Estimates, from a fitted model

# ML-estimated band gap [electronvolts]; ML-estimated enthalpy of formation from the elements [eV/atom]; ML-estimated Debye temperature θ_D [K]
Ba2SiTe4: 1.7 -1.3 143
Cs6Cu4C6O19: 2.7 -1.6 225
CuZn2GaSe4: 1.8 -0.71 272
HoSbO4: 4.3 -2.7 425
Zn0.92Mg0.08O: 3.4 -1.9 432
La1.6Y0.4O3: 5.3 -3.8 375
Cu2.98Ag0.02NPd0.175: 1.3 0.16 309
BaAl2Sb2P8O29: 5.2 -2.5 465
CeMnF6: 3.3 -3.6 322
CBr: 3.6 0.10 168
YbMg2Bi1.88O0.12: 0.25 -0.69 199
Cs2Cd2S3O12: 5.2 -1.8 263
KCeSeS: 2.3 -2.1 235
Ag2Al2SiSe6: 2.7 -0.70 215
InAg1.75Sb5.75O2.75S8.25: 1.7 -0.56 197
GeTa0.8Nb1.2O6: 2.4 -2.6 420
LiCuPO4: 3.3 -2.1 519
K4SiSe4: 2.9 -1.3 175
Mn0.13Zn0.87Ga2Se4: 2.4 -0.79 253
Pbca EuRbW2O8: 3.7 -2.7 299
Al2PbS4: 2.8 -1.1 252
Sn0.21Ca0.79Se: 1.9 -1.8 278
Mn0.9Co0.1Ta2O6: 2.9 -2.9 441
Ca2LaGaO5: 5.1 -3.2 468